Estimates from a network trained on simulations for materials that may not exist (not first-principles results)

We ran ML-r2SCAN+rVV10 on the (100) facet of B3 ZnO and found that its isotropic surface stress f (tensile positive) is -0.81 N/m.
When the (010) facet of Sr2YTlS5 (#36) is calculated with ML-r2SCAN, the isotropic surface stress f (tensile positive) is 0.20 N/m.
We ran ML-r2SCAN on the (01-12) surface of VFe4Co3 (R-3m) and found that its isotropic surface stress f (tensile positive) is 2.14 N/m.
We ran ML-r2SCAN on the (001) facet of ThIrSb (#62) and found that its isotropic surface stress f (tensile positive) is 1.56 N/m.